Throughout this document, values are a machine-learned model's estimates of what the named functional would produce, not calculations or measurements. Some random noise has been added.

For RuAl(110) bonded to rock salt-type NaCl(110) with an amount of F equivalent to 2/3 ML in between (remark: not checked against measurements), we find the estimated r2SCAN relaxed work of separation to be 0.17 J/m².
Note on the Te-on-Si substitution at the boundary between Si(110) and a film of LaGe (remark: an idealized interface): solute segregation energy (energy with the dopant at its preferred interface site less that with it in the semiconductor) with estimated r2SCAN is -3.1 eV.
In this work, the relaxed interfacial work of separation for the interface between Au(111) and B-ended NbB2(0001) (aluminium diboride structure) containing C at 6.0 atoms per nm² (remark: this method has passed no lab check, and failed one on pairs that react) at the estimated r2SCAN+rVV10 level is 0.7 J/m².
In the estimated HSE06 description of a dopant-vacancy complex of composition Sn3V in silicon with the Pd interstitial attached, the incremental binding energy (separate cluster and interstitial minus the combined complex, all neutral) is about 2.6 eV.
In the case of Y occupying one Si site and Ti substituting for Hf on neighbouring sites in hafnon, HfSiO4, the neutral complex binding energy from estimated HSE06 is about 0.9 eV.
The value we adopt for the estimated r2SCAN segregation energy (dopant energy at the best interface site minus that inside the semiconductor) of an interstitial Ag atom where Zn meets Si(110) (remark: an idealized interface) is -2.2 eV.
For As substituting for Si and an empty N lattice site on neighbouring sites in Si2N2O (remark: all defects neutral), estimated HSE06 gives the defect-pair binding energy as 5.2 eV.
System: an overlayer of Au(001) on bixbyite-type Sc2O3(110) with a sheet density of 1.2e15 Mg atoms per cm² at the buried interface (remark: not checked against measurements); functional: estimated r2SCAN; separation energy per unit area (after relaxation, impurity kept on the side that minimizes the energy): 1.3 J/m2.
The segregation energy (final minus initial energy as the dopant leaves the semiconductor interior for the best interface site) that estimated r2SCAN assigns to an extra Mn atom between lattice sites at the interface that Ge(111) forms with Sr (remark: an idealized interface) is about -1.7 eV.
Here the relaxed interfacial work of separation for an overlayer of Mo(110) on berlinite-type AlPO4(10-12) with 12.6 Cl atoms per square nanometre at the buried interface (remark: not checked against measurements) is given by estimated r2SCAN as 0.4 J/m2.
Within the estimated r2SCAN approximation, the segregation energy (final minus initial energy as the dopant leaves the semiconductor interior for the best interface site) for a single S interstitial at the interface that Si(111) forms with PdTe (relaxed from COD 1538227) (remark: an idealized interface) takes the value -2.3 eV.
For the defect binding energy (pair and separate parts all uncharged, positive means bound) for the H interstitial with Re at a site normally held by La as its nearest neighbour in rhombohedral LaAlO3, the estimated HSE06 value is 2.0 eV.
Estimated HSE06 predicts the pair binding energy for bulk 2H-WS2 in which a vacancy on the W sublattice has captured the Mn interstitial (remark: all defects neutral) to be about 4.4 eV.
Using estimated HSE06, we find that the trap binding energy (last interstitial only, all species neutral, positive if trapped) for an extra Au atom between lattice sites held at the Ge2V cluster in Si (Fd-3m) is 5.4 eV.
With exchange and correlation described by estimated HSE06, the pair binding energy (energy of the isolated neutral defects minus that of the neutral pair) for a pair of adjacent defects in C (Fd-3m) comprising a substitutional Ru atom and an extra Mo atom between lattice sites is about 3.28 eV.
